Machine-learning estimates for real and hypothetical materials (not simulated directly):

NbAuPd5 [P4/mmm, No. 123]
functional: ML-r²SCAN
reflectance (λ = 550 nm): 62.8 %

Ti2Cd4PbO9 [P4_2/nmc, No. 137]
functional: ML-r2SCAN shifted to the HSE06 gap
linear absorption coefficient (direct transitions, 589 nm): 0.0 per μm

Sr6TaTiAl2N9 [P6_3/m, No. 176]
functional: ML-r²SCAN
electron effective mass along c: 0.60 m0

Ta6RuSi [Pm-3, No. 200]
functional: ML-r²SCAN
formation energy with SOC: -0.29 eV/atom

K2Co6I3F25 [Pm], at 300 K
functional: ML-r²SCAN
v_median of heat-carrying phonons: 1.76 km s⁻¹

Dy2PdIrZn [Imm2, No. 44]
functional: ML-r²SCAN
B/G ratio: 3.03

TlAlO3 [P6_3/mmc, No. 194]
functional: ML-r2SCAN, of the electrons alone, at long wavelengths
birefringence: 0.085

film of MgAl2O4(110) [Fd-3m] on LaOF(100) [P4/nmm]
functional: ML-r2SCAN+rVV10
shortest nearest-neighbour distance across the interface: 1.82 Å